Cu(110)–1L PdSe₂ interface
functional: ML-r2SCAN+rVV10
unrelaxed interfacial cleavage energy: 1.90 J m-2

Bi(01-12)–1L InSe interface
functional: ML-r2SCAN+rVV10
unrelaxed interfacial cleavage energy: 0.29 J m-2

monolayer MoSSe (Se side down) on TiSe2
functional: ML-r2SCAN+rVV10
unrelaxed interfacial cleavage energy: 0.28 J m-2

ZrN(100)–1L MoSi₂N₄ interface
functional: ML-r2SCAN+rVV10
unrelaxed interfacial cleavage energy: 0.74 J m-2